# Output of a DFT surrogate for known or invented materials

formula & symmetry & case & method & remark & result \\
\hline
Sr4Nb2O9 & Cmc21 & - & ML-r2SCAN meta-GGA & - & electronic part of the relative permittivity at the r²SCAN level 3.91 \\
monolayer SnSe on Nb2CS2 & - & - & ML-r2SCAN+rVV10 & - & Wad (unrelaxed) 0.43 J/m² \\
In0.9375Al0.0625As0.9375Sb0.0625/GaAs1−xSbx (x = 0.75) interface, strained to AlAs0.3125Sb0.6875 (001) & - & - & ML-HSE06 with spin–orbit coupling & this method failed a lab check & CBM of GaAs0.25Sb0.75 relative to In0.9375Al0.0625As0.9375Sb0.0625 0.60 eV \\
C14H12CdO8S & P2/c & - & ML-r2SCAN+rVV10 & - & electron band mass 5.1 m0 \\
CdGa4Sb4Te & R3m & Sb on Te's site & ML-DD-RSH-CAM & further charges may be stable & E(0/-1) - E_VBM 0.01 eV \\
amorphous AlLuO3 on Ga2AsP & - & - & ML-r2SCAN with hybrid band edges & a learned potential made the glass; this method failed a lab check & ΔEc (AlLuO3 relative to Ga2AsP) 1.76 eV \\
amorphous Si93Zr7 oxynitride with 36% N & - & - & ML-r2SCAN with HSE06's shift & a learned potential made the glass; this method failed a lab check & predicted Tauc bandgap Eg 4.20 eV \\
Cu2CdSnS4 (001) on an A15 W (110) substrate & - & - & ML-r2SCAN+rVV10 & this method failed a lab check & work of separation 3.35 J/m² \\